Estimated by a model fitted to DFT

c-silicon, complex formed by O at a substitutional site and a Co interstitial defect / surrogate HSE06 hybrid DFT (remark: shallow levels aren't counted) / (0/−) acceptor level above the valence band: 0.98 eV
monoclinic ZrO2 (P21/c), Ta on Zr's site next to interstitial Co / surrogate HSE06 hybrid DFT / binding energy E$_{b}$ for neutral pair from neutral constituents (energy cost of separating the pair): 0.37 eV
α-Al2O3 (R-3c), Ca on Al's site next to Ta on Al's site / surrogate HSE06 hybrid DFT / binding energy E$_{b}$ for neutral pair from neutral constituents (energy cost of separating the pair): 5.6 eV
cubic Y2O3 (Ia-3), I on O's site next to Ti on Y's site / ML-HSE06 hybrid DFT (remark: shallow levels aren't counted) / (+/0) donor level above the valence band: 4.51 eV
zinc-blende boron arsenide, complex formed by a Mo-on-B substitution and a vacant As site / surrogate HSE06 hybrid DFT / binding energy E$_{b}$ for Mo$_\text{B}^{0}$ + Va$_\text{As}^{-}$ -> (Mo$_\text{B}$–Va$_\text{As}$)$^{-}$ (energy cost of separating the pair): 2.93 eV
α-quartz silica (P3$_{2}$21), complex formed by a S-on-O substitution and a Se-on-O substitution / ML-estimated HSE06 hybrid DFT / binding energy E$_{b}$ for neutral pair from neutral constituents (energy cost of separating the pair): 0.14 eV
wurtzite aluminum nitride (P6$_{3}$mc), complex formed by a Lu-on-Al substitution and a Li interstitial defect / estimated HSE06 hybrid DFT / binding energy E$_{b}$ for Lu$_\text{Al}^{0}$ + Li$_\text{i}^{-}$ -> (Lu$_\text{Al}$–Li$_\text{i}$)$^{-}$ (energy cost of separating the pair): 0.84 eV
hexagonal gallium nitride, complex formed by a Ta-on-Ga substitution and a Na interstitial defect / estimated HSE06 hybrid DFT (remark: shallow levels aren't counted) / (3+/2+) triple donor level above the valence band: 1.99 eV
α-tin monoxide (P4/nmm), complex formed by an In-on-Sn substitution and a Li-on-Sn substitution / ML-HSE06 hybrid DFT (remark: shallow levels aren't counted) / (0/−) acceptor level above the valence band: 0.13 eV
monoclinic gallium oxide, complex formed by an Ag-on-Ga substitution and a Zn-on-Ga substitution / ML-HSE06 hybrid DFT (remark: shallow levels aren't counted) / (2−/3−) triple acceptor level above the valence band: 2.49 eV
rutile germanium dioxide, complex formed by a Fe interstitial defect and a Na interstitial defect / ML-estimated HSE06 hybrid DFT / binding energy E$_{b}$ for Fe$_\text{i}^{2+}$ + Na$_\text{i}^{+}$ -> (Fe$_\text{i}$–Na$_\text{i}$)$^{3+}$ (energy cost of separating the pair): -0.41 eV
rhombohedral LaAlO3 (R-3c), Be on La's site next to Cd on La's site / ML-predicted HSE06 hybrid DFT / binding energy E$_{b}$ for Be$_\text{La}^{3-}$ + Cd$_\text{La}^{-}$ -> (Be$_\text{La}$–Cd$_\text{La}$)$^{4-}$ (energy cost of separating the pair): -0.04 eV
B4 zinc oxide, complex formed by a S-on-O substitution and a Mn interstitial defect / ML-estimated HSE06 hybrid DFT / binding energy E$_{b}$ for n-type limit, E$_{F}$ = E$_{c}$ (energy cost of separating the pair): 0.03 eV
cubic scandium oxide (Ia$\bar{3}$), complex formed by a La-on-Sc substitution and a Si-on-O substitution / ML-HSE06 hybrid DFT (remark: shallow levels aren't counted) / (−/2−) double acceptor level below the conduction band: 1.79 eV
4H-silicon carbide (P6$_{3}$mc), complex formed by a Na-on-C substitution and the C self-interstitial / surrogate HSE06 hybrid DFT / binding energy E$_{b}$ for Na$_\text{C}^{+}$ + C$_\text{i}^{+}$ -> (Na$_\text{C}$–C$_\text{i}$)$^{2+}$ (energy cost of separating the pair): 3.39 eV
cubic indium phosphide (F$\bar{4}$3m), complex formed by a La-on-In substitution and a Sn-on-In substitution / ML-estimated HSE06 hybrid DFT / binding energy E$_{b}$ for E$_{F}$ = E$_{v}$ + E$_{g}$/2 (energy cost of separating the pair): 0.03 eV
rutile (titanium dioxide), complex formed by an Ag-on-Ti substitution and a Sr-on-Ti substitution / ML-HSE06 hybrid DFT / binding energy E$_{b}$ for Ag$_\text{Ti}^{-}$ + Sr$_\text{Ti}^{2-}$ -> (Ag$_\text{Ti}$–Sr$_\text{Ti}$)$^{3-}$ (energy cost of separating the pair): 0.23 eV
zinc-blende SiGe, complex formed by a Be-on-Ge substitution and a F-on-Si substitution, an ordered alloy / estimated HSE06 hybrid DFT / binding energy E$_{b}$ for neutral pair from neutral constituents (energy cost of separating the pair): 2.94 eV
2H-tungsten diselenide (P6$_{3}$/mmc), complex formed by a Sr-on-W substitution and a Li interstitial defect / surrogate HSE06 hybrid DFT / binding energy E$_{b}$ for Sr$_\text{W}^{-}$ + Li$_\text{i}^{+}$ -> (Sr$_\text{W}$–Li$_\text{i}$)$^{0}$ (energy cost of separating the pair): 0.68 eV
diamond-cubic germanium, complex formed by B at a substitutional site and a Na interstitial defect / surrogate HSE06 hybrid DFT / binding energy E$_{b}$ for B$_\text{Ge}^{-}$ + Na$_\text{i}^{+}$ -> (B$_\text{Ge}$–Na$_\text{i}$)$^{0}$ (energy cost of separating the pair): 0.26 eV
tetragonal strontium titanate (I4/mcm), complex formed by a Be-on-Sr substitution and a Cl-on-O substitution / ML-estimated HSE06 hybrid DFT (remark: shallow levels aren't counted) / (3+/+) transition level above the valence band: 0.44 eV
BeO (P63mc), Ti migration by the interstitial mechanism, wurtzite, charge +1 / ML-predicted HSE06 hybrid DFT / migration barrier: 1.45 eV
CuAu-I ordered InGaAs2 (P-4m2), Al on In's site next to Zr on Ga's site, an ordered alloy / estimated HSE06 hybrid DFT / binding energy E$_{b}$ for Al$_\text{In}^{0}$ + Zr$_\text{Ga}^{+}$ -> (Al$_\text{In}$–Zr$_\text{Ga}$)$^{+}$ (energy cost of separating the pair): -0.01 eV
fluorite-type cobalt disilicide (Fm$\bar{3}$m), Li–vacancy pair moving on the Co sublattice / ML-predicted r2SCAN meta-GGA / migration barrier: 2.7 eV